Estimates for ideal, clean interfaces

Na3AgO2(110) on top of CsF(100)
functional: ML-estimated r²SCAN+rVV10
ideal work of separation: 0.54 J/m^2